Estimates for ideal, clean interfaces

Within ML-estimated r2SCAN+rVV10, rhombohedral Ti₈C₅(01-12)/defect chalcopyrite zinc indium telluride (100) (remark: this method failed a lab check: work of separation) is found to have a W_sep of 1.78 J m⁻².
Within ML-estimated r2SCAN+rVV10, tetragonal ditantalum silicide (112)/tantalum nitride (11-20) [P-6m2] is found to have a W_sep of 5.12 J m⁻².
Within ML-estimated r2SCAN+rVV10, orthorhombic Ca₃SiO(100)/cubic ScPdSb(110) is found to have a W_sep of 1.6 J m⁻².
hexagonal Sc₅Ge₃(10-11)/bcc niobium(110) was studied in ML-estimated r2SCAN+rVV10, where its W_sep equals 2.86 J m⁻².
orthorhombic Hf₃AlN(010)/double perovskite tricalcium tungstate (010) was studied in ML-estimated r2SCAN+rVV10 (remark: this method failed a lab check: work of separation), where its W_sep equals 2.69 J m⁻².
Pm-3n Nb3Au(111) on Imm2 Cu2SnTe3(101) was studied in ML-estimated r2SCAN+rVV10, where its W_sep equals 2.6 J m⁻².
I4/mmm HfH2(112) on P42/mnm SnO2(110) was studied in ML-estimated r2SCAN+rVV10 (remark: this method failed a lab check: work of separation), where its W_sep equals 2.48 J m⁻².
Within ML-estimated r2SCAN+rVV10, AuCu3-type TmIn₃(110)/cubic tetrairon nitride (110) is found to have a W_sep of 2.81 J m⁻².
Within ML-estimated r2SCAN+rVV10, P6422 TaSi2(0001) on P-421m BaSe3(100) (remark: this method failed a lab check: work of separation) is found to have a W_sep of 1.58 J m⁻².
Within ML-estimated r2SCAN+rVV10, scandium(0001) deposited on calcium hexaboride-type yttrium hexaboride (111) (remark: this method has passed no lab check, and failed one on pairs that react) is found to have a W_sep of 3.08 J m⁻².
P-3m1 MgBe2N2(10-11) on Pbam Bi2Al4O9(010) was studied in ML-estimated r2SCAN+rVV10, where its W_sep equals 0.55 J m⁻².
cubic TiIr₃(110)/cubic Cu₃Au(100) was studied in ML-estimated r2SCAN+rVV10, where its W_sep equals 3.99 J m⁻².
Cmcm CrB(021) on Pbam Ca2SnO4(010) was studied in ML-estimated r2SCAN+rVV10 (remark: this method failed a lab check: work of separation), where its W_sep equals 3.68 J m⁻².
Within ML-estimated r2SCAN+rVV10, hexagonal SrPd₅(0001)/hexagonal cobalt(0001) is found to have a W_sep of 3.3 J m⁻².
Within ML-estimated r2SCAN+rVV10, fcc silver(110)/fcc palladium(111) is found to have a W_sep of 2.77 J m⁻².
Within ML-estimated r2SCAN+rVV10, brownmillerite-type dicalcium aluminate (010)/cubic titanium nickel tin (110) is found to have a W_sep of 1.96 J m⁻².
stannite Cu₂CdSnTe₄(001)/tetragonal Cs₂HgO₂(001) was studied in ML-estimated r2SCAN+rVV10, where its W_sep equals 0.26 J m⁻².
cubic iridium(111)/monoclinic Nb₂Se(001) was studied in ML-estimated r2SCAN+rVV10, where its W_sep equals 2.65 J m⁻².
Within ML-estimated r2SCAN+rVV10, cubic MgPd(110)/hexagonal LaGa₂(0001) is found to have a W_sep of 2.33 J m⁻².
Fm-3m PbS(100) on P63mc InN(11-20) was studied in ML-estimated r2SCAN+rVV10, where its W_sep equals 1.75 J m⁻².
Within ML-estimated r2SCAN+rVV10, cubic vanadium nitride (100)/orthorhombic platinum digermanide (110) is found to have a W_sep of 1.17 J m⁻².
rhodium(001) deposited on FeB-type titanium monosilicide (210) was studied in ML-estimated r2SCAN+rVV10 (remark: this method has passed no lab check, and failed one on pairs that react), where its W_sep equals 4.99 J m⁻².
Within ML-estimated r2SCAN+rVV10, monoclinic CuAl(001)/cubic dititanium carbide (100) is found to have a W_sep of 3.01 J m⁻².
Within ML-estimated r2SCAN+rVV10, tetragonal diiron boride (211)/CsCl-type YbPd(111) is found to have a W_sep of 2.58 J m⁻².
Within ML-estimated r2SCAN+rVV10, orthorhombic RbO(011)/ferroelectric orthorhombic hafnium oxide (210) is found to have a W_sep of 1.4 J m⁻².
Within ML-estimated r2SCAN+rVV10, monoclinic barium dititanate (001)/orthorhombic scandium(III) selenide (001) is found to have a W_sep of 0.71 J m⁻².
Within ML-estimated r2SCAN+rVV10, hexagonal lithium arsenide (0001)/cubic gallium antimonide (111)A is found to have a W_sep of 1.12 J m⁻².
orthorhombic Ir₃Si₄(100)/fcc palladium(110) was studied in ML-estimated r2SCAN+rVV10, where its W_sep equals 4.69 J m⁻².
C49 zirconium disilicide (001)/monoclinic hafnium triselenide (001) was studied in ML-estimated r2SCAN+rVV10 (remark: this method failed a lab check: work of separation), where its W_sep equals 0.83 J m⁻².
Fm-3m Al(111) on R-3m HgIn(11-20) was studied in ML-estimated r2SCAN+rVV10, where its W_sep equals 1.17 J m⁻².
Within ML-estimated r2SCAN+rVV10, orthorhombic copper germanide (100)/fcc silver(100) is found to have a W_sep of 2.16 J m⁻².
Within ML-estimated r2SCAN+rVV10, trigonal SrMg₂Bi₂(10-11)/monoclinic magnesium tungstate (010) is found to have a W_sep of 0.54 J m⁻².